Surrogate-model predictions for materials that may not exist:

According to ML-r2SCAN+rVV10, the NbC(100)–1L WSe$_2$ interface has an unrelaxed work of adhesion of 0.57 J m⁻².
According to ML-r2SCAN+rVV10, the Td-MoTe$_2$–1L α-In$_2$Se$_3$ (octahedral In down) interface has an unrelaxed work of adhesion of 0.27 J m⁻².
According to ML-r2SCAN+rVV10, the TiC(100)–1L MoSi$_2$N$_4$ interface has an unrelaxed work of adhesion of 0.39 J m⁻².
According to ML-r2SCAN+rVV10, the Au(111)–1L PtSe$_2$ interface has an unrelaxed work of adhesion of 0.80 J m⁻².
According to ML-r2SCAN+rVV10, monolayer SnO on Ti2CCl2 has an unrelaxed work of adhesion of 0.19 J m⁻².
According to ML-r2SCAN+rVV10, the Pt$_3$Sn(111)–1L SnO interface has an unrelaxed work of adhesion of 1.92 J m⁻².
At the ML-r2SCAN+rVV10 level, the IrTe$_2$–1L MoSe$_2$ interface shows an unrelaxed work of adhesion of 0.32 J m⁻².
According to ML-r2SCAN+rVV10, the Ca$_2$N–1L GaTe interface has an unrelaxed work of adhesion of 1.48 J m⁻².
According to ML-r2SCAN+rVV10, the Ag(110)–1L GeSe interface has an unrelaxed work of adhesion of 0.97 J m⁻².
At the ML-r2SCAN+rVV10 level, the CoSi$_2$(111)–1L MoSSe (Se side down) interface shows an unrelaxed work of adhesion of 0.39 J m⁻².
According to ML-r2SCAN+rVV10, monolayer Bi2Te3 on Td-MoTe2 has an unrelaxed work of adhesion of 0.25 J m⁻².
At the ML-r2SCAN+rVV10 level, the Ti(11$\bar{2}$0)–1L PdSe$_2$ interface shows an unrelaxed work of adhesion of 6.77 J m⁻².
According to ML-r2SCAN+rVV10, monolayer ZrNCl on AuIn2(111) has an unrelaxed work of adhesion of 0.29 J m⁻².
At the ML-r2SCAN+rVV10 level, monolayer ZrSe2 on Ni(100) shows an unrelaxed work of adhesion of 1.55 J m⁻².
According to ML-r2SCAN+rVV10, the Sn(100)–1L GaTe interface has an unrelaxed work of adhesion of 0.32 J m⁻².
At the ML-r2SCAN+rVV10 level, monolayer MoS2 on Mo(111) shows an unrelaxed work of adhesion of 2.12 J m⁻².
According to ML-r2SCAN+rVV10, the Ru(10$\bar{1}$0)–1L PtTe$_2$ interface has an unrelaxed work of adhesion of 2.34 J m⁻².
At the ML-r2SCAN+rVV10 level, the Hf(10$\bar{1}$0)–1L PdSe$_2$ interface shows an unrelaxed work of adhesion of 6.21 J m⁻².
According to ML-r2SCAN+rVV10, the Sb(01$\bar{1}$2)–1L BiOI interface has an unrelaxed work of adhesion of 0.27 J m⁻².
At the ML-r2SCAN+rVV10 level, monolayer GaSe on NbS2 shows an unrelaxed work of adhesion of 0.27 J m⁻².
According to ML-r2SCAN+rVV10, monolayer α-In2Se3 (tetrahedral In down) on NbN(100) has an unrelaxed work of adhesion of 1.47 J m⁻².
According to ML-r2SCAN+rVV10, the Sn(101)–1L Bi$_2$Se$_3$ interface has an unrelaxed work of adhesion of 0.41 J m⁻².
At the ML-r2SCAN+rVV10 level, monolayer GeSe on Zr(0001) shows an unrelaxed work of adhesion of 4.72 J m⁻².
According to ML-r2SCAN+rVV10, the VTe$_2$–1L GeS interface has an unrelaxed work of adhesion of 0.32 J m⁻².